# Predictions of a model fitted to DFT for known or invented materials (not first-principles results)

Ga2PtSe3S (P-3m1) by ML-r2SCAN+rVV10 => estimated logarithmic volume derivative of the minimum direct bandgap 1.16 eV
Ca3Hf2TiN6 (C2/m) by ML-r²SCAN => estimated logarithmic volume derivative of the minimum direct bandgap 0.94 eV
C6H2K2N2O4 (Pnma) by ML-r2SCAN+rVV10 => estimated logarithmic volume derivative of the minimum direct bandgap 0.57 eV
RbMn(SeO4)2 (P-1) by ML-r²SCAN => estimated logarithmic volume derivative of the minimum direct bandgap 0.53 eV
Ba6Ca4Pt5C10 (I4/mmm) by ML-r²SCAN => estimated logarithmic volume derivative of the minimum direct bandgap 0.80 eV
Nd7DyO12 (I212121) by ML-r²SCAN (remark: 4f levels left out) => estimated logarithmic volume derivative of the minimum direct bandgap -2.63 eV
Sn4Ta2O9 (P-1) by ML-r²SCAN => estimated logarithmic volume derivative of the minimum direct bandgap 3.92 eV
C5H5IrN5O3 (P-1) by ML-r2SCAN+rVV10 => estimated logarithmic volume derivative of the minimum direct bandgap 0.22 eV
BSeF (Amm2) by ML-r2SCAN+rVV10 => estimated logarithmic volume derivative of the minimum direct bandgap 0.96 eV
YN (Fm-3m) by ML-r²SCAN => estimated logarithmic volume derivative of the minimum direct bandgap 2.14 eV
Ca2Al2SiO7 (P212121) by ML-r²SCAN => estimated logarithmic volume derivative of the minimum direct bandgap -4.54 eV
C11H10ClNO2S (P-1) by ML-r2SCAN+rVV10 => estimated logarithmic volume derivative of the minimum direct bandgap 1.15 eV
WF4 (Fdd2) by ML-r²SCAN => estimated logarithmic volume derivative of the minimum direct bandgap 0.34 eV
RhPTe (P213) by ML-r²SCAN => estimated logarithmic volume derivative of the minimum direct bandgap -1.09 eV
InV3(AsO4)6 (R3) by ML-r2SCAN+U => estimated logarithmic volume derivative of the minimum direct bandgap -1.07 eV
SrPtF6 (P-31c) by ML-r²SCAN => estimated logarithmic volume derivative of the minimum direct bandgap -0.33 eV